| formula | space group | theory | phonon-limited resistivity at 300 K [μΩ cm] |
|---|---|---|---|
| Li₃Mg₄In | R3̄m | ML-PBEsol | 9.8 |
| GdCo₂B₂C | I4/mmm | ML-PBEsol | 22.4 |